Within ML-r2SCAN shifted to the HSE06 gap, triclinic BaGa2SiS6 (P1) is found to have a photon energy hν at the 10 per micron onset of direct absorption of 4.50 eV.

Within ML-r2SCAN shifted to the HSE06 gap, monoclinic CsRb3Zn2Si2 (Pm) is found to have a photon energy hν at the 10 per micron onset of direct absorption of 1.84 eV.

Sr3Nd4O9 (Cmce) was studied in ML-r2SCAN shifted to the HSE06 gap, where its photon energy hν at the 10 per micron onset of direct absorption equals 5.67 eV.

rhombohedral Li2Br5F17 (R-3) was studied in ML-r2SCAN+rVV10 shifted to the HSE06 gap, where its photon energy hν at the 10 per micron onset of direct absorption equals 5.47 eV.

monoclinic MgZn2In3I6Br6 (Pc) was studied in ML-r2SCAN+rVV10 shifted to the HSE06 gap, where its photon energy hν at the 10 per micron onset of direct absorption equals 2.38 eV.

Within ML-r2SCAN+U shifted to the HSE06 gap, orthorhombic NaCaPO4 (Pnma) is found to have a photon energy hν at the 10 per micron onset of direct absorption of 8.22 eV.

orthorhombic SrGaTeSe (I212121) was studied in ML-r2SCAN+rVV10 shifted to the HSE06 gap, where its photon energy hν at the 10 per micron onset of direct absorption equals 2.28 eV.

cubic MgTiN2 (Fd-3m) was studied in ML-r2SCAN shifted to the HSE06 gap, where its photon energy hν at the 10 per micron onset of direct absorption equals 2.41 eV.

Within ML-r2SCAN+U shifted to the HSE06 gap, monoclinic CoMn2V3(BiO4)6 (Cm) is found to have a photon energy hν at the 10 per micron onset of direct absorption of 2.78 eV.

monoclinic N10H10O2Te2 (P21) was studied in ML-r2SCAN+rVV10 shifted to the HSE06 gap, where its photon energy hν at the 10 per micron onset of direct absorption equals 4.17 eV.

tetragonal RbMg4Sb3 (P4/mmm) was studied in ML-r2SCAN+rVV10 shifted to the HSE06 gap, where its photon energy hν at the 10 per micron onset of direct absorption equals 2.79 eV.

KAuSeCl2 (C2/m) was studied in ML-r2SCAN+rVV10 shifted to the HSE06 gap, where its photon energy hν at the 10 per micron onset of direct absorption equals 2.27 eV.